Surrogate-model predictions

crystal	method	remark	work of separation per unit area [J/m²]
YCu5(10-10)/BaCu2S2(100)	surrogate r²SCAN+rVV10	this method failed a lab check: work of separation	2.92